compound  symmetry  method  electrical resistivity times electron MFP [×10⁻¹⁶ Ω m²]
Be5WC4  C2/m, monoclinic  ML-DFT-r2SCAN  28.6
Hf4TaCo3  Pmmm, orthorhombic  ML-DFT-r2SCAN  14.5
CuPdPt6  P4/mmm, tetragonal  ML-DFT-r2SCAN  6.8
CrMn2B6  Immm, orthorhombic  ML-DFT-r2SCAN  40.6
Sc4SiS2  Cmcm, orthorhombic  ML-DFT-r2SCAN  23.9
Sr2YNi9  R-3m  ML-DFT-r2SCAN  19.2
La6CoRhIr2  R3  ML-DFT-r2SCAN  32.6
TaMgRh2Ga2  P-3m1, trigonal  ML-DFT-r2SCAN  11.2
IrPdSn4  C2/m, monoclinic  ML-DFT-r2SCAN  19.8
Sc6RuSe2  P-62m  ML-DFT-r2SCAN  27.7
Ti3As4In  P4/mmm, tetragonal  ML-DFT-r2SCAN  18.7
Dy2Re3Sb5  P3m1, trigonal  ML-DFT-r2SCAN  54.4
HfTiMoCo  P4mm  ML-DFT-r2SCAN  10.2
Pd8Pt  P-62m, hexagonal  ML-DFT-r2SCAN  7.3
MgTa5Ru3O4  I4/mmm, tetragonal  ML-DFT-r2SCAN  19.2
La8Ni2Rh3  C2/m, monoclinic  ML-DFT-r2SCAN  28.0
LaAl2FeMo2  P6/mmm, hexagonal  ML-DFT-r2SCAN  20.2
YLaPt4Al2  P-6m2, hexagonal  ML-DFT-r2SCAN  15.3
MgZr2Ru3  P4/mmm, tetragonal  ML-DFT-r2SCAN  11.2
SrCoAs  P-6m2, hexagonal  ML-DFT-r2SCAN  51.1
MoTc2Si  Ama2, orthorhombic  ML-DFT-r2SCAN  11.1
Sc6Ti6Sb4As2P  P-62m, hexagonal  ML-DFT-r2SCAN  34.6
Nb7Pt3  Immm  ML-DFT-r2SCAN  14.9
V2NSn  P6_3/mmc, hexagonal  ML-DFT-r2SCAN  16.8
AgPdSnS4  Imma  ML-DFT-r2SCAN  40.1
SrInZn2Al  Imm2, orthorhombic  ML-DFT-r2SCAN  13.6
YCo4Au  P-6m2, hexagonal  ML-DFT-r2SCAN  12.4
Ti4Fe5Al  P4/mmm, tetragonal  ML-DFT-r2SCAN  21.4
Al5Co3  C2/m, monoclinic  ML-DFT-r2SCAN  25.1
Zr3TaCd3Ga2Ag  Amm2, orthorhombic  ML-DFT-r2SCAN  25.2
Ca3PdO  C2/c, monoclinic  ML-r2SCAN+rVV10  31.6
Ba7Ru4O15I2  R-3m, rhombohedral  ML-DFT-r2SCAN  145